# Values estimated by a neural network for materials that may not exist (not simulated directly)

ML-GW (G0W0 from r²SCAN) gives FPO2 [Imm2] an estimated band gap in the presence of spin-orbit coupling of 9.09 eV.
ML-r²SCAN predicts that Y5Hf3As5Pb2 [R3m] has a B/G of 1.70.
ML-r²SCAN+rVV10 gives KLi2NbSe4 [Ama2] an atomisation energy per atom including spin-orbit effects of 3.85 eV atom⁻¹.
ML-r²SCAN shifted to the HSE06 gap predicts that CaZn2Ga2P4 [R-3m] has an α_direct at λ = 589 nm of 1.5 per μm.
ML-r²SCAN+rVV10 shifted to the HSE06 gap gives C20H20N4O18Tb2 [P-1] an ideal solar cell efficiency η (thickness L = 0.5 μm, direct absorption) of 0.0 %.
ML-r²SCAN predicts that Sr6Mg2Ag [Immm] has an rms electron group velocity at EF of 2.94 ×10⁵ m/s.
ML-r²SCAN+rVV10 predicts that Ga2GeO4 [Fd-3m] has a SOC-corrected formation energy of -1.71 eV atom⁻¹.
ML-r²SCAN predicts that BaCa2Ru2O7 [Cmc21] has a Young's modulus of 175 GPa.
ML-r²SCAN shifted to the HSE06 gap predicts that SrTcF6 [R-3m] has a n⊥c (λ = 589 nm) of 1.61.
ML-r²SCAN gives Hf3IrPtAgIn3 [P-6] a dip reflectivity R_dip of 48.0 %.
ML-r²SCAN gives BaCa2Rh2 [I4/mmm] a D(EF) with spin-orbit interaction of 0.329 per eV per atom.
ML-r²SCAN with HSE06 band edges predicts that bromine substituting for sulfur in NiAl2S4 [Fddd] (at the chemical potential limit most favorable to the defect) (remark: further charges may be stable) has an E_f(q = 0, EF = E_VBM) of 1.46 eV.